At the ML-HSE06 level, the americium molybdenum oxide Am₂Mo₄O₁₅ (P2₁/c) shows a high-frequency dielectric constant ε_∞ of 3.7.
According to ML-HSE06, Fe₂GeO₄F₂ (Pnma) has a high-frequency dielectric constant ε_∞ of 3.7.
At the ML-r2SCAN+U and HSE06 level, Ba₂Fe₂Ge₄O₁₃ (C2/m) shows a high-frequency dielectric constant ε_∞ of 3.4.
According to ML-r²SCAN, Sr₅GeP₂ (P2₁/c) has a high-frequency dielectric constant ε_∞ (r2SCAN) of 10.
At the ML-HSE06, on the structure from r2SCAN+U level, Na₂YIO₆ (P2₁/c) shows an optical dielectric constant ε_∞ calculated with HSE06 of 3.2.
At the ML-HSE06 level, the lithium magnesium germanide Li₂MgGe (P-43m) shows a high-frequency dielectric constant ε_∞ of 16.
At the ML-r2SCAN+U and HSE06 level, the zinc manganese oxide ZnMnO₃ (R-3) shows a high-frequency dielectric constant ε_∞ of 6.0.
At the ML-HSE06 level, La4N2O3 (Pnnm) shows a high-frequency dielectric constant ε_∞ of 5.0.
According to ML-HSE06, Na2YAlBiAsO9 (C2) has a high-frequency dielectric constant ε_∞ of 3.5.
According to ML-r2SCAN+U and HSE06, K₂VCoTe₆H₆O₁₂ (P-1) has a high-frequency dielectric constant ε_∞ of 3.8.
At the ML-r²SCAN level, TlAsO₂ (C2/c) shows a high-frequency dielectric constant ε_∞ (r2SCAN) of 4.6.
According to ML-HSE06, KSeO₄ (C2/c) has a high-frequency dielectric constant ε_∞ of 2.3.
At the ML-r2SCANh level, the cesium indium hafnium fluoride CsInHfF₆ (P312) shows a high-frequency dielectric constant ε_∞ of 2.2.
At the ML-HSE06 level, InPO₄·H₂O (P-1) shows a high-frequency dielectric constant ε_∞ of 2.7.
At the ML-r²SCAN level, CaBiCuSe2S (Cmcm) shows a high-frequency dielectric constant ε_∞ of 10.
At the ML-r²SCAN level, the cesium mercury sulfide Cs₆HgS₄ (P6₃mc) shows a high-frequency dielectric constant ε_∞ (r2SCAN) of 3.8.
At the ML-r2SCAN and HSE06 level, ordered Cs₀.₅Rb₁.₅CeUO₆ (P-1) shows a high-frequency dielectric constant ε_∞ of 3.8.
At the ML-r²SCAN level, the strontium magnesium selenide Sr₂MgSe₃ (P-3m1) shows a high-frequency dielectric constant ε_∞ of 5.1.
At the ML-HSE06 level, NaW3O8 (C2/m) shows a high-frequency dielectric constant ε_∞ of 5.4.
According to ML-HSE06, on the structure from r2SCAN+U, hafnium oxynitrate (P-1) has a high-frequency dielectric constant ε_∞ of 2.6.
At the ML-r2SCANh level, Zn2PtO4 (Imma) shows a high-frequency dielectric constant ε_∞ of 5.0.
At the ML-r²SCAN level, ordered Rb₀.₅K₀.₅ZnP (P-3m1) shows a high-frequency dielectric constant ε_∞ (r2SCAN) of 6.8.
At the ML-HSE06 level, Ba₃Fe₂Ge₄O₁₄ (C2) shows a high-frequency dielectric constant ε_∞ of 3.5.
According to ML-r²SCAN, Cs₃Sr₄YMg₂As₆ (P2₁/c) has a high-frequency dielectric constant ε_∞ of 6.5.
At the ML-r²SCAN level, Ge(TeO₃)₂ (P2₁) shows a high-frequency dielectric constant ε_∞ of 3.7.
According to ML-r²SCAN, Ca2SnS4 (Fddd) has a high-frequency dielectric constant ε_∞ of 4.8.
At the ML-HSE06 level, NdB2O4F (P32) shows a high-frequency dielectric constant ε_∞ of 3.1.
According to ML-r2SCAN and r2SCAN+rVV10, Te₂PtSe₃S₃ (Pnma) has a high-frequency dielectric constant ε_∞ of 13.
According to ML-HSE06, the tin tungsten oxide SnW₂O₆ (P4₂/mnm) has a high-frequency dielectric constant ε_∞ of 7.3.
According to ML-HSE06, GaB₂₆As₂₇ (C2) has a high-frequency dielectric constant ε_∞ of 9.
According to ML-r²SCAN, Ag₅SbSe₄ (Cmc2₁) has a high-frequency dielectric constant ε_∞ (r2SCAN) of 11.
At the ML-r²SCAN level, the magnesium hafnium nitride MgHfN₂ (Fd-3m) shows a high-frequency dielectric constant ε_∞ (r2SCAN) of 7.4.